| Compound | Space group | System | Theory | Surface energy σ [J/m²] |
|---|---|---|---|---|
| (011) orthorhombic intermetallic ZrPd₂Cu surface | Pmmn | - | ML-r²SCAN | 1.8 |
| (001) tetragonal B1 Ni6 P2 surface | I4/mmm | - | ML-r2SCAN+D4 | 1.4 |
| (100) monoclinic CuH₆C₇N₅ surface | P2₁ | - | ML-r²SCAN | 0.1 |
| orthorhombic Mg₁₆Al₁₆BiAs₃₁ (magnesium aluminum bismuth arsenide) | Fmm2 | (100) surface plane | ML-r²SCAN | 0.7 |
| (113) tetragonal intermetallic Pt₅Au₄Sn surface | P-4m2 | - | ML-r²SCAN | 1.3 |
| (001) tetragonal intermetallic Fe₈Co₃Au surface | P4/nmm | - | ML-r²SCAN | 1.5 |
| (11-20) trigonal Cs5 Ge1 Ir2 O9 surface | P3m1 | - | ML-r²SCAN | 0.3 |
| (151) orthorhombic intermetallic Tc₂Ir surface | Cmcm | - | ML-r²SCAN | 3.0 |
| monoclinic Sm₂Cr₂C₃ (samarium chromium carbide) | C2/m | (100) surface plane | ML-r²SCAN | 1.8 |
| (2-1-13) rhombohedral Cu1 P1 S3 surface | R-3 | - | ML-r2SCAN+rVV10 | 0.3 |
| Ga4SiO8 | C2/m | (20-1) surface | ML-PBEsol | 0.8 |
| AgHgZnTe3 | C2/m | (111) surface | ML-r2SCAN+rVV10 | 0.3 |
| Rb24Al7Sb | Pm-3m | (211) surface | ML-r²SCAN | 0.1 |
| Sc2Te2S | R-3m | (0001) surface | ML-r2SCAN+rVV10 | 0.1 |
| (102) tetragonal intermetallic Zr₄Zn₃Al surface | P4/mmm | - | ML-r²SCAN | 1.8 |
| cubic ZnN (zinc nitride) | Pm-3m | (100) surface plane | ML-r²SCAN | 0.4 |
| (111) cubic intermetallic Cr₂FeIr₇ surface | Pa-3 | - | ML-r²SCAN | 2.8 |
| Y2Pt3Si | P21 | (100) surface | ML-r²SCAN | 1.4 |
| Ta2PCu2 | R-3m | (01-18) surface | ML-PBEsol | 2.0 |
| Ba12V4O19 | C2 | (510) surface | ML-r²SCAN | 0.6 |
| (112) tetragonal Cr2 Fe1 Sc1 Sn5 V3 surface | P4/mmm | - | ML-r²SCAN | 1.2 |
| orthorhombic Ga₁₇Ge₉ (gallium germanide) | Amm2 | (110) surface plane | ML-r²SCAN | 0.7 |
| (011) orthorhombic Cl2 Pb1 Se1 surface | Pna2₁ | - | ML-r²SCAN | 0.1 |
| (103) tetragonal intermetallic LaPd₂In₂ surface | P4/nmm | - | ML-r2SCAN+rVV10 | 1.2 |